ML-hybrid DFT (HSE06) predicts that an iodine dopant on a sulfur site (IS) in K2ZnSbS4H (P-1, no. 2) (remark: further charges may be stable) has a charge-state transition level (+1/0) referenced to the VBM of 1.99 eV.

ML-r²SCAN with HSE06 band edges gives interstitial hydrogen (H(i)) in Zn4O9P2 (P21/c, no. 14) (remark: further charges may be stable) a charge-state transition level (+1/0) referenced to the VBM of 4.43 eV.

ML-hybrid DFT (HSE06) gives an aluminum dopant on a zinc site (AlZn) in CdZnSe2 (cadmium zinc selenide) (P-4m2, no. 115) (remark: further charges may be stable) a charge-state transition level (+1/0) referenced to the VBM of 1.84 eV.

ML-r²SCAN+rVV10 with HSE06 band edges predicts that a fluorine dopant on an oxygen site (FO) in C2H5NaO6P2Zn (P21/c, no. 14) (remark: further charges may be stable) has a charge-state transition level (+1/0) referenced to the VBM of 4.22 eV.

ML-r²SCAN with HSE06 band edges predicts that Sm on Ag's site in Ag3BO3 (R-3c) (remark: further charges may be stable; 4f levels left out) has a charge-state transition level (+1/0) referenced to the VBM of 2.00 eV.

ML-r²SCAN with HSE06 band edges predicts that interstitial cesium (Cs(i)) in CsMg5H11 (cesium magnesium hydride) (P21, no. 4) (remark: further charges may be stable) has a charge-state transition level (+1/0) referenced to the VBM of 3.86 eV.

ML-r²SCAN with HSE06 band edges predicts that a lanthanum dopant on a barium site (LaBa) in Ba2ZrO4 (barium zirconium oxide) (I4/mmm, no. 139) (remark: further charges may be stable) has a charge-state transition level (+1/0) referenced to the VBM of 4.59 eV.

ML-r²SCAN with HSE06 band edges gives a tin-on-zinc antisite (SnZn) in ZnSnF6 (zinc tin fluoride) (R32, no. 155) (remark: further charges may be stable) a charge-state transition level (+1/0) referenced to the VBM of 4.55 eV.

ML-r²SCAN with HSE06 band edges gives O on As's site in MgSiAsP (Cc) (remark: further charges may be stable) a charge-state transition level (+1/0) referenced to the VBM of 0.93 eV.

ML-hybrid DFT (HSE06) gives the gallium vacancy (VGa) in SrGa4O7 (strontium gallium oxide) (C2/c, no. 15) (remark: further charges may be stable) a charge-state transition level (+1/0) referenced to the VBM of 1.36 eV.

ML-r²SCAN with HSE06 band edges predicts that an indium dopant on a tin site (InSn) in Al4SnO7 (aluminum tin oxide) (Pmn21, no. 31) (remark: further charges may be stable) has a charge-state transition level (+1/0) referenced to the VBM of 1.01 eV.

ML-hybrid DFT (HSE06) gives interstitial oxygen (O(i)) in Sr3MgPtO6 (strontium magnesium platinum oxide) (R-3c, no. 167) (remark: further charges may be stable) a charge-state transition level (+1/0) referenced to the VBM of 0.41 eV.